1. triclinic ZrTiSe6 (P-1), temp. 300 K: ML-r²SCAN+rVV10 lattice thermal conductivity in 100 nm grains 1.8 W/(m K)
2. rhombohedral MnGeTe2 (R-3m), temp. 300 K: ML-r²SCAN+rVV10 lattice thermal conductivity in 100 nm grains 1.8 W/(m K)
3. cubic ZnCaAuAs (F-43m), temp. 300 K: ML-r²SCAN+rVV10 lattice thermal conductivity in 100 nm grains 0.9 W/(m K)
4. orthorhombic CaGeO2 (Pmmn), temp. 300 K: ML-r²SCAN+U lattice thermal conductivity in 100 nm grains 5 W/(m K)